Machine-learning estimates, not calculations

- β-Si3N4 (space group P63/m), Ba on Si's site next to O on N's site: estimated HSE06 hybrid DFT binding energy E$_{b}$ (positive = bound) for Fermi energy at mid-gap 3.25 eV
- tetragonal SnO, complex of a substitutional fluorine impurity at the oxygen site and a substitutional silver impurity at the tin site: surrogate HSE06 hybrid DFT binding energy E$_{b}$ (positive = bound) for $\mathrm{Ag_{Sn}}$[-] + $\mathrm{F_{O}}$[+] -> ($\mathrm{Ag_{Sn}}$–$\mathrm{F_{O}}$)[0] 0.48 eV
- HfZrO$_{4}$ (space group Pc), complex of carbon in an interstitial position and a substitutional manganese impurity at the hafnium site, ordered alloy phase: ML-estimated HSE06 hybrid DFT binding energy E$_{b}$ (positive = bound) for Fermi energy at mid-gap 2.89 eV
- sapphire (Al$_{2}$O$_{3}$), complex of a substitutional tin impurity at the aluminum site and a substitutional niobium impurity at the aluminum site: ML-estimated HSE06 hybrid DFT binding energy E$_{b}$ (positive = bound) for neutral pair from neutral constituents 0.89 eV